Machine-learning estimates, not calculations

monoclinic HfO2 (space group P21/c), nearest-neighbor pair of a hydrogen interstitial and a lithium atom occupying a hafnium site / surrogate HSE06 (remark: shallow levels aren't counted) / distance of the 0/-2 level below the conduction band 4.21 eV
zinc-blende GaAs, one C atom in an interstitial position and K at a site normally held by Ga side by side / estimated HSE06 / energy gain upon K_Ga(-1) + C_i(0) → K_Ga–C_i(-1) 0.99 eV